Estimated by a model fitted to DFT

surrogate r²SCAN+rVV10 gives an Al$_3$Sc(111)/sinoite-structured Si$_2$N$_2$O(110) stack (remark: this method failed its lab check) a separation work of 1.88 J/m^2. surrogate r²SCAN+rVV10 gives Pa-3 PdAs$_2$(100)/I4/mmm Y$_2$BiO$_2$(001) an ideal work of separation (W$_{sep}$) of 2.68 J/m^2. surrogate r²SCAN+rVV10 gives Cmcm LaRh(010)/Pnma SrNbO$_3$(010) an ideal work of separation (W$_{sep}$) of 2.83 J/m^2. surrogate r²SCAN+rVV10 gives Cmcm ScGe$_2$(021)/I4/mmm Pt$_2$Si(112) an ideal work of separation (W$_{sep}$) of 2.4 J/m^2. surrogate r²SCAN+rVV10 predicts that Pbam PbZrO$_3$(001)/Ibam SiSe$_2$(010) has an ideal work of separation (W$_{sep}$) of 0.47 J/m^2. surrogate r²SCAN+rVV10 gives Fm-3m Fe3Si(111) on I4/mmm In(101) an ideal work of separation (W$_{sep}$) of 2.37 J/m^2. surrogate r²SCAN+rVV10 predicts that P4$_2$/nmc Nb$_4$O$_5$(201)/Fm-3m Mg$_2$Ge(110) (remark: this method failed a lab check: work of separation) has an ideal work of separation (W$_{sep}$) of 1.56 J/m^2. surrogate r²SCAN+rVV10 gives P6/mmm ThIr5(0001) on P63/mmc MoS2(0001) (remark: this method failed a lab check: work of separation) an ideal work of separation (W$_{sep}$) of 2.21 J/m^2. surrogate r²SCAN+rVV10 gives Fd-3m HfMo$_2$(100)/Im-3m Ta(100) an ideal work of separation (W$_{sep}$) of 5.23 J/m^2. surrogate r²SCAN+rVV10 gives P-62m TaN(10-10)/P4$_2$/mnm RuO$_2$(101) an ideal work of separation (W$_{sep}$) of 3.73 J/m^2. surrogate r²SCAN+rVV10 gives P-3m1 Ag$_2$F(01-11)/I4$_1$/a CaZnF$_4$(112) (remark: this method failed a lab check: work of separation) an ideal work of separation (W$_{sep}$) of 0.73 J/m^2. surrogate r²SCAN+rVV10 gives a Ce(001)/fluorite-structured CoSi$_2$(111) stack (remark: this method has passed no lab check, and failed one on pairs that react) a separation work of 3.7 J/m^2. surrogate r²SCAN+rVV10 predicts that Fd-3m CoAl$_2$O$_4$(110)/Pnma Sb$_2$Se$_3$(100) has an ideal work of separation (W$_{sep}$) of 0.8 J/m^2. surrogate r²SCAN+rVV10 gives a Cr(110)/TaN-terminated TaN(0001) (ε-TaN type) stack (remark: this method has passed no lab check, and failed one on pairs that react) a separation work of 3.61 J/m^2. surrogate r²SCAN+rVV10 gives P-4m2 CdZnTe$_2$(100) [zincblende (110)]/R3m MoS$_2$(0001) an ideal work of separation (W$_{sep}$) of 0.22 J/m^2. surrogate r²SCAN+rVV10 gives Pnnm PtGe$_2$(010)/P4$_1$2$_1$2 Ti$_5$Si$_4$(001) an ideal work of separation (W$_{sep}$) of 2.54 J/m^2. surrogate r²SCAN+rVV10 gives Im-3m Na(110)/R32 Ni$_3$Se$_2$(11-20) an ideal work of separation (W$_{sep}$) of 1.43 J/m^2. surrogate r²SCAN+rVV10 predicts that I4/mcm W$_2$B(001)/Fm-3m SrSe(100) (remark: this method failed a lab check: work of separation) has an ideal work of separation (W$_{sep}$) of 1.23 J/m^2. surrogate r²SCAN+rVV10 predicts that Imma BaAg$_2$(011)/R-3m LaCuO$_2$(01-12) (remark: this method failed a lab check: work of separation) has an ideal work of separation (W$_{sep}$) of 0.81 J/m^2. surrogate r²SCAN+rVV10 predicts that P4/nmm LaCuOS(101)/P6$_3$/mmc MnTe(10-12) has an ideal work of separation (W$_{sep}$) of 1.35 J/m^2. surrogate r²SCAN+rVV10 predicts that Fm-3m Ca(111) on P42/mnm Ti2N(111) has an ideal work of separation (W$_{sep}$) of 1.83 J/m^2. surrogate r²SCAN+rVV10 predicts that a Hf(0001)/rock salt-structured VN(001) stack (remark: this method has passed no lab check, and failed one on pairs that react) has a separation work of 3.77 J/m^2. surrogate r²SCAN+rVV10 gives P4$_1$32 Nb$_3$Al$_2$C(110)/Pm-3n Mo$_3$Ge(110) an ideal work of separation (W$_{sep}$) of 5.1 J/m^2. surrogate r²SCAN+rVV10 gives Im-3m W(100) on Pca21 ZrO2(100) (remark: this method failed a lab check: work of separation) an ideal work of separation (W$_{sep}$) of 2.7 J/m^2. surrogate r²SCAN+rVV10 predicts that Pnma LaInO$_3$(100)/F-43m GaAs(110) has an ideal work of separation (W$_{sep}$) of 1.31 J/m^2. surrogate r²SCAN+rVV10 predicts that I4$_1$/amd MoB(001)/Pm-3m Mg$_3$NF$_3$(100) (remark: this method failed a lab check: work of separation) has an ideal work of separation (W$_{sep}$) of 1.14 J/m^2. surrogate r²SCAN+rVV10 predicts that P6$_3$/mmc Tc(10-11)/Pnma Cr$_3$C(011) has an ideal work of separation (W$_{sep}$) of 5.59 J/m^2. surrogate r²SCAN+rVV10 predicts that Fm-3m ZrN(100)/P2$_1$ HfZrO$_4$(001) [ferroelectric hafnia (100)] (remark: this method failed a lab check: work of separation) has an ideal work of separation (W$_{sep}$) of 2.18 J/m^2. surrogate r²SCAN+rVV10 predicts that Pm-3m MgAg(100)/P4/mbm RbAlF$_4$(001) (remark: this method failed a lab check: work of separation) has an ideal work of separation (W$_{sep}$) of 0.15 J/m^2. surrogate r²SCAN+rVV10 predicts that Fm-3m Co$_2$FeAl(110)/I-42d ZnGeAs$_2$(110) (remark: this method failed a lab check: work of separation) has an ideal work of separation (W$_{sep}$) of 2.38 J/m^2. surrogate r²SCAN+rVV10 gives P63/mmc Ti(0001) on C2/m As2Te3(100) (remark: this method failed a lab check: work of separation) an ideal work of separation (W$_{sep}$) of 3.29 J/m^2. surrogate r²SCAN+rVV10 gives I4/mmm MoSi2(101) on R-3m PtCoO2(01-12) an ideal work of separation (W$_{sep}$) of 2.76 J/m^2.